Estimates from a network trained on simulations (not calculations)

* Sn9AuCa (P6_3/mmc, hexagonal): ML-r2SCAN meta-GGA (ρλ)_max (worst transport axis) 19.9 ×10⁻¹⁶ Ω m²